ML-r²SCAN predicts that HfPbF6 (Cmme, #67) (remark: without LO-TO splitting) has a maximum zone-center phonon frequency (no LO-TO splitting) of 567 cm-1.
ML-r²SCAN gives Pd3C (R-3c, #167) (remark: without LO-TO splitting) a maximum zone-center phonon frequency (no LO-TO splitting) of 633 cm-1.
ML-HSE06 predicts that Cs2Mg2Se3O12 (P2_13, #198) (remark: without LO-TO splitting) has a maximum zone-center phonon frequency (no LO-TO splitting) of 957 cm-1.
ML-r2SCAN+rVV10 gives TaLiRb2Se4 (Fddd, #70) (remark: without LO-TO splitting) a maximum zone-center phonon frequency (no LO-TO splitting) of 376 cm-1.
ML-r2SCAN+rVV10 predicts that GaCuBrI3 (P1, #1) (remark: without LO-TO splitting) has a maximum zone-center phonon frequency (no LO-TO splitting) of 231 cm-1.
ML-r²SCAN predicts that TiMgTeO6 (P4_2nm, #102) (remark: without LO-TO splitting) has a maximum zone-center phonon frequency (no LO-TO splitting) of 809 cm-1.
ML-r2SCAN+U gives CaCO3 (P2/c, #13) (remark: without LO-TO splitting) a maximum zone-center phonon frequency (no LO-TO splitting) of 1511 cm-1.
ML-r²SCAN gives Hf4ScN4 (I4/m, #87) (remark: without LO-TO splitting) a maximum zone-center phonon frequency (no LO-TO splitting) of 555 cm-1.
ML-r²SCAN gives Fe7Mn3B10 (Pccn, #56) (remark: without LO-TO splitting) a maximum zone-center phonon frequency (no LO-TO splitting) of 838 cm-1.
ML-r²SCAN predicts that VMgNaO4 (Cmcm, #63) (remark: without LO-TO splitting) has a maximum zone-center phonon frequency (no LO-TO splitting) of 931 cm-1.
ML-r²SCAN predicts that BaSrAuN (R3m) (remark: without LO-TO splitting) has a maximum zone-center phonon frequency (no LO-TO splitting) of 359 cm-1.
ML-r2SCANh gives defect chalcopyrite Al2ZnTe4 (remark: without LO-TO splitting) a maximum zone-center phonon frequency (no LO-TO splitting) of 328 cm-1.
ML-r²SCAN gives Pd2Ni2La (I4/mmm, #139) (remark: without LO-TO splitting) a maximum zone-center phonon frequency (no LO-TO splitting) of 240 cm-1.
ML-r²SCAN predicts that CuSmSrS3 (Cmcm, #63) (remark: without LO-TO splitting) has a maximum zone-center phonon frequency (no LO-TO splitting) of 296 cm-1.
ML-r²SCAN gives Ni36Fe4Ta21GeC7 (R-3m, #166) (remark: without LO-TO splitting) a maximum zone-center phonon frequency (no LO-TO splitting) of 626 cm-1.
ML-r²SCAN gives NaLiGe (R-3m) (remark: without LO-TO splitting) a maximum zone-center phonon frequency (no LO-TO splitting) of 349 cm-1.